Q: What does ML-r2SCAN+rVV10 give for KSrLiCaSb₂ (C2/c, no. 15)?
A: The mean electron mass is 0.63 m_e.

Q: What does ML-DFT (r2SCAN) give for GaMo₂AsSe₉ (Cm, no. 8)?
A: The mean electron mass is 1.10 m_e.

Task: estimate the ML-r2SCAN, without spin-orbit coupling, over all directions result for K₃Ga₃WN₂₀ (F-43m, no. 216).
Answer: mean electron mass 4.3 m_e

Task: estimate the ML-r2SCAN+rVV10 result for LiBi₂F₇ (Pnma, no. 62).
Answer: mean electron mass 1.33 m_e

Q: What does ML-DFT (r2SCAN) give for FrMgPO₄ (P2, no. 3)?
A: The mean electron mass is 0.43 m_e.

Task: estimate the ML-r2SCAN+rVV10 result for V₃SFBr₆ (P3m1, no. 156).
Answer: mean electron mass 8.7 m_e

Q: What does ML-DFT (r2SCAN) give for Ca2B8O13(OH)2 (P-1)?
A: The mean electron mass is 0.65 m_e.

Q: What does ML-r2SCAN+rVV10 give for Ge₁₂H₁₅NbOS (P-1, no. 2)?
A: The mean electron mass is 2.34 m_e.

Task: estimate the ML-r2SCAN+rVV10 result for La2Bi7O14 (P1).
Answer: mean electron mass 6.9 m_e

Task: estimate the ML-r2SCAN+rVV10 result for Si₂₆H₂₀O₄ (P-1, no. 2).
Answer: mean electron mass 1.07 m_e

Q: What does ML-r2SCAN+rVV10 give for Na₃Ti₂Si₂O₈(PO₄) (Cc, no. 9)?
A: The mean electron mass is 7.1 m_e.

Q: What does ML-r2SCAN+rVV10 give for B₃N₃H₂ (P2₁/m, no. 11)?
A: The mean electron mass is 1.09 m_e.